The numbers that follow are not calculations or measurements: all are machine-learned estimates of what the specified method would give. Some random noise has been added.

This section concerns Sn(100)/SrO(110) with Si at a coverage of 0.83 ML between film and substrate (remark: this method failed a lab check: a work of adhesion's change between two substrates), whose relaxed film-substrate work of separation in estimated r²SCAN+rVV10 is 1.0 J/m^2.
Within the estimated r2SCAN meta-GGA approximation, the relaxed work of separation (impurity left on the energetically preferred surface) for an interface holding an amount of Si equivalent to 1.00 ML between Ag(111) and TiSi-terminated Ti5Si3(10-11) (remark: not checked against measurements) takes the value 1.4 J/m^2.
The estimated r²SCAN+rVV10 data give the separation energy per unit area (after relaxation, impurity kept on the side that minimizes the energy) for an overlayer of Nb(110) on Ta-terminated Ta2B(001) with B impurities at 1.5e14 cm⁻² at the buried interface (remark: this method has passed no lab check, and failed one on pairs that react) as 5.08 J/m^2.
Using estimated r2SCAN meta-GGA, we find that the relaxed work of separation (impurity left on the energetically preferred surface) for the Al(111)/MgF2(110) stack with H at a coverage of 0.83 ML between the layers (remark: not checked against measurements) is about 0.0 J/m^2.
Our estimated r2SCAN meta-GGA estimate of the work of separation (relaxed separated slabs minus the joined interface, per unit area, with the impurity on its preferred side) for the Ni(111)/Y2SiO5(-111) junction incorporating 1.3e15 atoms/cm² of Al (remark: not checked against measurements) is 1.01 J/m^2.
When an interface holding N at 5.5 atoms per nm² between Re(0001) and SnO2(101) (remark: this method failed a lab check: a work of adhesion's change between two substrates) is treated with estimated r²SCAN+rVV10, the work of separation is 2.2 J/m^2.
Next is the Au(111)/B-terminated NbB2(0001) interface with a sheet density of 1.2e15 Ti atoms per cm² (remark: this method has passed no lab check, and failed one on pairs that react), where estimated r²SCAN+rVV10 puts the interfacial work of separation (both surfaces relaxed, impurity retained by the one that binds it more strongly) at about 4.6 J/m^2.
Q: What is the estimated r²SCAN+rVV10 work of adhesion (energy per area to part the interface into relaxed surfaces, leaving the impurity where the energy is lower) for the Ni(111)/VN(110) interface after the addition of a sheet density of 3.4e14 B atoms per cm² (remark: this method has passed no lab check, and failed one on pairs that react)? A: 4.1 J/m^2.
For the interfacial work of separation (both surfaces relaxed, impurity retained by the one that binds it more strongly) for RuO2(110) coated with Ni(111), with 7.7 atoms/nm² of Cl at the boundary (remark: this method has passed no lab check, and failed one on pairs that react), the estimated r²SCAN+rVV10 value is about 0.4 J/m^2.
The predicted relaxed work of adhesion for an overlayer of Co(0001) on Y2SiO5(-111) with a sheet density of 1.3e15 F atoms per cm² at the buried interface (remark: this method failed a lab check: a work of adhesion's change between two substrates), using estimated r²SCAN+rVV10, is about 1.3 J/m^2.
With exchange and correlation described by estimated r2SCAN meta-GGA, the relaxed separation work (lower of the values for leaving the impurity on the film or on the substrate) for the interface between Y(0001) and MgO(001) containing S at 3/4 monolayer coverage (remark: not checked against measurements) is 0.37 J/m^2.
The value we adopt for the estimated r2SCAN meta-GGA relaxed separation work (lower of the values for leaving the impurity on the film or on the substrate) of TiN(001) bonded to TiSi(210) with a sheet density of 2.1e14 C atoms per cm² in between (remark: not checked against measurements) is 1.24 J/m^2.
Next is the Mo(110)/NbB(010) interface after the addition of a sheet density of 1.3e15 Mn atoms per cm² (remark: not checked against measurements), where estimated r2SCAN meta-GGA puts the interfacial work of separation (both surfaces relaxed, impurity retained by the one that binds it more strongly) at 5.21 J/m^2.
The film-substrate work of separation (including relaxation, with the impurity remaining on the surface where it is more stable) that estimated r²SCAN+rVV10 assigns to a layer of Na(110) on a substrate of LaAlO3(10-10) with O at a coverage of 1.73 ML sandwiched between them (remark: this method failed a lab check: a work of adhesion's change between two substrates) is 0.3 J/m^2.
